Within ML-HSE06 + SOC, In0.5Ga0.5As0.9375Sb0.0625/In0.875Ga0.125P, coherently strained to (001)-oriented AlAs0.0625P0.9375 (remark: this method failed a lab check) is found to have a VBM of In0.5Ga0.5As0.9375Sb0.0625 relative to In0.875Ga0.125P of 0.7 eV. Within ML-DFT (r2SCAN), orthorhombic ScPb2Sn(010) [Cmcm, #63] is found to have a specific surface energy of 0.3 J/m2. triclinic C24H12B2N4O4 [P-1, #2] was studied in ML-r²SCAN+rVV10 (remark: without LO-TO splitting), where its highest optical phonon frequency at Γ equals 3190 cm-1. Within ML-r²SCAN+rVV10, monoclinic YSiTe3(011) [P21/c, #14] is found to have a valence band maximum below the vacuum level of 5.3 eV. hexagonal Sc3S4(11-20) [P63/m, #176] was studied in ML-DFT (r2SCAN), where its work function φ equals 4.1 eV. amorphous Zn80Ge13In7 oxide was studied in ML-r²SCAN+rVV10 (remark: a learned potential made the glass), where its elastic modulus (E) equals 89 GPa. Within ML-r²SCAN with HSE06 band edges, a Sm atom occupying a W lattice site in orthorhombic ordered W0.5Mo0.5O3 [Amm2, #38] (remark: further charges may be stable; 4f levels left out) is found to have a (+/0) charge transition level above the VBM of 0.5 eV. cubic CaO(100) on top of hexagonal MoTe2(0001), coincidence cell 2 was studied in ML-r²SCAN+rVV10 with HSE06 band edges, where its VBM of CaO relative to MoTe2 equals -0.5 eV.